Surrogate-model predictions

ZrO2, Sc_Zr with a neighbouring V_Zr [-5], tetragonal; ML-predicted r2SCAN; migration energy 2.95 eV
HfO2 (space group Pca21), +3 state of mobile interstitial W, polar orthorhombic; surrogate r2SCAN; hopping barrier for long-range diffusion 2.97 eV